Learned estimates of DFT results for possibly hypothetical materials

[ML-r2SCAN and r2SCAN+rVV10] ZnCo3Te4 (P-43m, cubic): ε_∞ = 10.0
[ML-DFT-r2SCAN] Mg2Cu6Si2GeSe11 (I4/mmm, tetragonal): ε_∞ = 9.3